# Surrogate-model predictions for materials that may not exist (not simulated directly)

crystal & method & remark & static dielectric constant \\
\hline
a-Ta$_2$O$_5$–SnO$_2$–MgO (39.9 mol% Ta$_2$O$_5$, 42 mol% SnO$_2$, 18.2 mol% MgO) & ML-DFT (r2SCAN) & a learned potential made the glass & 16.2 \\
a-In$_2$O$_3$–SnO$_2$–HfO$_2$ (25 mol% In$_2$O$_3$, 45 mol% SnO$_2$, 30 mol% HfO$_2$) & ML-DFT (r2SCAN) & a learned potential made the glass & 16.3 \\
a-ZrO$_2$–HfO$_2$–SiO$_2$ (66 mol% ZrO$_2$, 22 mol% HfO$_2$, 12 mol% SiO$_2$) & ML-DFT (r2SCAN) & a learned potential made the glass & 19.9 \\
a-Nb$_2$O$_5$–HfO$_2$ (62.6 mol% Nb$_2$O$_5$, 37.4 mol% HfO$_2$) & ML-DFT (r2SCAN) & a learned potential made the glass & 21.3 \\
a-SiO$_2$–La$_2$O$_3$–HfO$_2$ (70.2 mol% SiO$_2$, 17 mol% La$_2$O$_3$, 12.9 mol% HfO$_2$) & ML-DFT (r2SCAN) & a learned potential made the glass & 10.5 \\
amorphous La56W44 oxynitride with 49% N & ML-DFT (r2SCAN) & a learned potential made the glass & 21.7 \\
amorphous Mo83La9Ta8 oxide & ML-DFT (r2SCAN) & a learned potential made the glass & 13.7 \\
a-In$_2$O$_3$–ZnO–SnO$_2$–Al$_2$O$_3$ (41 mol% In$_2$O$_3$, 34.3 mol% ZnO, 16.4 mol% SnO$_2$, 8.2 mol% Al$_2$O$_3$) & ML-DFT (r2SCAN) & a learned potential made the glass & 14.8 \\
amorphous In54Ga20Zr16Ta10 oxide & ML-DFT (r2SCAN) & a learned potential made the glass & 17.1 \\
a-In$_2$O$_3$–La$_2$O$_3$–SnO$_2$–Nb$_2$O$_5$ (26 mol% In$_2$O$_3$, 19.5 mol% La$_2$O$_3$, 37.4 mol% SnO$_2$, 17.1 mol% Nb$_2$O$_5$) & ML-DFT (r2SCAN) & a learned potential made the glass & 19.2 \\
a-Al$_{93}$H$_7$ (at.%, mass density 2.230 g cm⁻³) & ML-DFT (r2SCAN) & a learned potential made the glass & 15.3 \\
amorphous Ge19Te62Se19 & ML-DFT (r2SCAN) & a learned potential made the glass & 22.3 \\